# Estimates from a network trained on simulations for real and hypothetical materials

ordered Ba0.5Ca0.5SeO3 (space group C2/c, monoclinic) / ML-r2SCAN shifted to the HSE06 gap / direct contribution to the absorption coefficient at 589 nm 0 per μm
Be3MgTe4 (space group P-43m, cubic) / ML-r2SCAN + spin-orbit coupling / conduction-band spin splitting 0 meV
Sr2Zn3Ga2 (space group I-43m) / ML-r²SCAN / lowest plasmon excitation energy 11 eV
(001)-oriented Sn2Ni surface (space group C2/m, monoclinic) / ML-r²SCAN / tensile surface stress τ averaged over in-plane directions 1.1 N/m
Sr2CaSe3 (space group Immm) / ML-r2SCAN+rVV10 / maximum longitudinal phonon frequency at the Gamma point 234 cm⁻¹
Sn4Ni3V4ZrSe (space group C2/m, monoclinic) / ML-r²SCAN / μ_0M_s 0.00 T
MnZnNb6 (space group Pm-3, cubic) / ML-r²SCAN / real part of the dielectric function at 633 nm -12
Na2BeCu4S4 (space group Ibam) / ML-HSE / predicted smallest same-k valence-to-conduction gap with SOC 2.2 eV
GaSrF6 (space group Fm-3m, cubic) / ML-r²SCAN / CIE 1976 lightness 30
AuAl3Ir4K (space group P4/nmm, tetragonal) / ML-r2SCAN+rVV10 / ρ 11 g/cc
Mg2V3In3O11 (space group Pna21) / ML-r2SCAN+U / electron DOS effective mass 4 m_e
K (110)/Al2O3 (01−12) (corundum structure) interface / ML-r2SCAN+rVV10 (remark: this method failed a lab check) / adhesion work (no more than twice the surface energy of the metal) 0.26 J m-2
rubidium hydrogen selenate (RbHSeO4) (space group Pc, monoclinic) / ML-r²SCAN / band gap Eg neglecting spin-orbit coupling (r2SCAN) 4.7 eV
Au2BeF8 (space group C2/m, monoclinic) / ML-r2SCAN+rVV10 / predicted volumetric deformation potential of the energy gap 0.8 eV
NbCu3Te2Se2 (space group Cmm2, orthorhombic), temp. 300 K / ML-r2SCAN+rVV10 / anharmonic linewidth/frequency (heat-capacity-weighted, %) 1.3
Ba8Pt5 (space group R-3m) / ML-r²SCAN / Young's modulus E 23 GPa
Cr2Si2Ni3Pt3Rh6 (space group I4/mmm, tetragonal) / ML-r²SCAN / interband part of Im ε(ω) at a photon energy of 2 eV 27
VNb4Ge3 (space group I4/mcm, tetragonal) / ML-revTPSS / magnitude of the spin polarisation P at the Fermi energy 1 %
tricalcium tellurate (Ca3TeO6) (space group R-3, rhombohedral), temp. 300 K / ML-r2SCAN+rVV10 / anharmonic linewidth/frequency (heat-capacity-weighted, %) 1.3
Cs2CuNiSnAu3 (space group Pmm2) / ML-r²SCAN / localised surface plasmon Q factor (−ε1/ε2) for 633 nm light 0.1
Fm-3m Pd(111) on P4/nmm PrOI(001) / ML-r2SCAN+rVV10 with HSE06 band edges (remark: this method failed a lab check; 4f levels left out) / p-type Schottky barrier height 2.7 eV
Cd7Se6S (space group R3m, rhombohedral) / ML-DD-r2SCANH with spin-orbit coupling / DD-r2SCANH minimum direct gap minus fundamental gap 0.00 eV
tetragonal BaSrTi2O6 (110) [perovskite (100)]/monoclinic YNbO4 (010) interface, coincidence cell 2 / ML-r2SCAN+rVV10 / interface dipole potential 0.2 eV
Si6NiAs12Pt2 (space group R-3m) / ML-r²SCAN / reflectance at 550 nm 44 %